Surrogate-model predictions

Formula  Space group  System  Functional  Remark  Result
AsGa  -  diffusion of interstitial copper, neutral  surrogate DFT (r2SCAN)  -  migration barrier 0.29 eV
monoclinic HfO₂  P2₁/c, no. 14  B(Hf)–P(Hf) complex  surrogate hybrid DFT (HSE06)  shallow levels aren't counted  (0/2−) defect level above the top of the valence band 4.21 eV
cubic O₃Y₂  Ia-3, no. 206  Feᵢ–Naᵢ complex  surrogate hybrid DFT (HSE06)  -  pair binding energy (positive if bound) for neutral pair from neutral constituents 0.31 eV
monoclinic Ga₂O₃  -  Cu(Ga)–P(Ga) complex  estimated hybrid DFT (HSE06)  shallow levels aren't counted  (2+/1+) defect level above the top of the valence band 1.04 eV
bixbyite In₂O₃  Ia-3, no. 206  Sn(In)–Beᵢ complex  ML-estimated hybrid DFT (HSE06)  -  pair binding energy (positive if bound) for Sn(In)• + Beᵢ•• -> (Sn(In)-Beᵢ)••• -0.72 eV
Si  -  copper interstitial defect next to a vanadium interstitial defect  estimated hybrid DFT (HSE06)  shallow levels aren't counted  (1+/0) defect level above the top of the valence band 0.69 eV
zinc-blende Si₀.₅Ge₀.₅  -  Fᵢ–Nᵢ complex, ordered arrangement of the alloy atoms  surrogate hybrid DFT (HSE06)  -  pair binding energy (positive if bound) for neutral pair from neutral constituents 1.58 eV
4H-CSi  -  Mg(Si)–Sr(C) complex  ML-hybrid DFT (HSE06)  -  pair binding energy (positive if bound) for Mg(Si)′′ + Sr(C)× -> (Mg(Si)-Sr(C))′′ 1.41 eV
HfO₄Si  I4₁/amd, no. 141  Cu(Si)–V(O) complex  estimated hybrid DFT (HSE06)  -  pair binding energy (positive if bound) for p-type limit, E_F = E_v 1.19 eV
cuprite Cu₂O  -  Ba(Cu)–P(O) complex  estimated hybrid DFT (HSE06)  shallow levels aren't counted  (2+/1+) defect level above the top of the valence band 0.15 eV
Al₅O₁₂Y₃  Ia-3d, no. 230  diffusion of interstitial niobium, garnet, +2 charge state  estimated hybrid DFT (HSE06)  -  migration barrier 1.27 eV
rutile TiO2  P42/mnm  Si on Ti's site next to interstitial Mn  ML-estimated hybrid DFT (HSE06)  shallow levels aren't counted  (4+/3+) defect level above the top of the valence band 1.21 eV
Se₂W  P6₃/mmc, no. 194  diffusion of interstitial ruthenium, bulk 2H, +2 charge state  surrogate DFT (r2SCAN)  -  migration barrier 1.51 eV
InP  -  Feᵢ–Kᵢ complex  ML-estimated hybrid DFT (HSE06)  -  pair binding energy (positive if bound) for Feᵢ• + Kᵢ• -> (Feᵢ-Kᵢ)•• -0.16 eV
Ge  -  Ni(Ge)–Oᵢ complex  estimated hybrid DFT (HSE06)  -  pair binding energy (positive if bound) for Ni(Ge)× + Oᵢ× -> (Ni(Ge)-Oᵢ)× 0.69 eV
AlN  -  diffusion of interstitial molybdenum, neutral  estimated DFT (r2SCAN)  -  migration barrier 2.34 eV
diamond (C)  -  Co(C)–H(C) complex  estimated hybrid DFT (HSE06)  -  pair binding energy (positive if bound) for neutral pair from neutral constituents 6.68 eV
FOY  R-3m, no. 166  diffusion of interstitial ruthenium, rhombohedral, +2 charge state  ML-predicted DFT (r2SCAN)  -  migration barrier 2.38 eV
OZn  -  F(O)–Feᵢ complex  ML-hybrid DFT (HSE06)  -  pair binding energy (positive if bound) for neutral pair from neutral constituents 0.04 eV
ordered Hf₀.₅Zr₀.₅O₂  Pc, no. 7  La(Hf)–Si(Zr) complex, ordered arrangement of the alloy atoms  ML-predicted hybrid DFT (HSE06)  shallow levels aren't counted  (2+/1+) defect level below the bottom of the conduction band 5.11 eV
GaSb  -  F(Sb)–I(Sb) complex  surrogate hybrid DFT (HSE06)  -  pair binding energy (positive if bound) for F(Sb)× + I(Sb)× -> (F(Sb)-I(Sb))× 1.27 eV
h-BN  P63/mmc  B on N's site next to interstitial Mn  ML-predicted hybrid DFT (HSE06)  -  pair binding energy (positive if bound) for neutral pair from neutral constituents 4.57 eV
GaN  -  Ag(Ga)–Mn(Ga) complex  ML-estimated hybrid DFT (HSE06)  -  pair binding energy (positive if bound) for Ag(Ga)× + Mn(Ga)× -> (Ag(Ga)-Mn(Ga))× 1.03 eV
theta-Al₂O₃  -  N(O)–Fᵢ complex  ML-hybrid DFT (HSE06)  -  pair binding energy (positive if bound) for N(O)′ + Fᵢ′ -> (N(O)-Fᵢ)′′ -0.52 eV
GaInO₄Zn  P2/m, no. 10  Se(O)–Ti(Ga) complex, ordered arrangement of the alloy atoms  ML-estimated hybrid DFT (HSE06)  -  pair binding energy (positive if bound) for neutral pair from neutral constituents -0.11 eV
2H-S₂W  P6₃/mmc, no. 194  Cl(S)–V(W) complex  surrogate hybrid DFT (HSE06)  shallow levels aren't counted  (1−/2−) defect level above the top of the valence band 0.95 eV
CdTe  F-43m  I migration by the interstitial mechanism, zinc-blende, charge -1  surrogate hybrid DFT (HSE06)  -  migration barrier 0.85 eV
wurtzite BeO  -  Na(Be)–Ti(Be) complex  surrogate hybrid DFT (HSE06)  shallow levels aren't counted  (2+/1+) defect level above the top of the valence band 0.06 eV
alpha-quartz O₂Si  P3₂21, no. 154  Sc(Si)–Liᵢ complex  estimated hybrid DFT (HSE06)  shallow levels aren't counted  (1+/0) defect level above the top of the valence band 0.57 eV
cubic CeO₂  -  Si(Ce)–V(O) complex  ML-estimated hybrid DFT (HSE06)  shallow levels aren't counted  (1+/0) defect level above the top of the valence band 3.04 eV
monoclinic ZrO2  P21/c  Ta on Zr's site next to Ta on Zr's site  ML-hybrid DFT (HSE06)  -  pair binding energy (positive if bound) for Ta(Zr)• + Ta(Zr)• -> (Ta(Zr)-Ta(Zr))•• -0.11 eV
α-quartz GeO₂  P3₁21, no. 152  S(O)–Hᵢ complex  surrogate hybrid DFT (HSE06)  shallow levels aren't counted  (3+/1+) defect level above the top of the valence band 0.77 eV